Rough figures, taken from calculations and perturbed at random

We ran approximate HSE06 on Ca on Al's site next to Zr on Al's site in wurtzite AlN and found that its location of ε(+1/0) above the valence band edge is 1.13 eV.

We ran approximate HSE06 on Zn atom at an interstitial site [0] in BN [F-43m] (zinc-blende) (remark: At the highest saddle the closed shell isn't the lowest electronic state) and found that its rate-limiting migration barrier (in all three dimensions) is 4.41 eV.